Surrogate-model predictions

ML-predicted r2SCAN+rVV10 predicts that P63/mmc Ti(0001) on P63/mcm Sc5Ge3(10-10) has a work of separation W_sep of 3.56 J/m^2.
ML-predicted r2SCAN+rVV10 predicts that Rh2P(111) on a TaNi2(110) substrate has a work of separation W_sep of 3.55 J/m^2.
ML-predicted r2SCAN+rVV10 predicts that Os(10-11) on a HfB2(11-20) substrate has a work of separation W_sep of 4.96 J/m^2.
ML-predicted r2SCAN+rVV10 predicts that LaMg2(110) on a B6As(10-11) substrate (remark: this method failed a lab check: work of separation) has a work of separation W_sep of 3.15 J/m^2.
ML-predicted r2SCAN+rVV10 gives LaPb3(100) on a Na2O(111) substrate (remark: this method failed a lab check: work of separation) a work of separation W_sep of 0.72 J/m^2.
ML-predicted r2SCAN+rVV10 gives TiAl3(001) on a NaMgF3(010) substrate (remark: this method failed a lab check: work of separation) a work of separation W_sep of 1.01 J/m^2.
ML-predicted r2SCAN+rVV10 predicts that ZnSiO3(110) on an Ar(111) substrate has a work of separation W_sep of 0.17 J/m^2.
ML-predicted r2SCAN+rVV10 gives Na2S(111) on a Te4O9(0001) substrate a work of separation W_sep of 0.66 J/m^2.
ML-predicted r2SCAN+rVV10 gives Bi4Se3(0001) on an YH2(111) substrate a work of separation W_sep of 1.36 J/m^2.
ML-predicted r2SCAN+rVV10 gives LaS(100) on a Ba2ZrO4(110) substrate (remark: this method failed a lab check: work of separation) a work of separation W_sep of 1.01 J/m^2.
ML-predicted r2SCAN+rVV10 predicts that PdCoO2(0001) on a SrS2(112) substrate (remark: this method failed a lab check: work of separation) has a work of separation W_sep of 2.34 J/m^2.
ML-predicted r2SCAN+rVV10 predicts that BaTe(100) on a TiS2(0001) substrate has a work of separation W_sep of 0.46 J/m^2.
ML-predicted r2SCAN+rVV10 predicts that P63mc Ru7B3(11-20) on Pm-3m YbIn(111) has a work of separation W_sep of 3.3 J/m^2.
ML-predicted r2SCAN+rVV10 predicts that BaSnO3(100) on a KO(010) substrate has a work of separation W_sep of 1.77 J/m^2.
ML-predicted r2SCAN+rVV10 gives Ba3SnO(100) on a Sr2ZnN2(001) substrate (remark: this method failed a lab check: work of separation) a work of separation W_sep of 1.26 J/m^2.
ML-predicted r2SCAN+rVV10 gives Al(111) on PtSi(111) (MnP structure) (remark: this method has passed no lab check, and failed one on pairs that react) a work of separation W_sep of 2.51 J/m^2.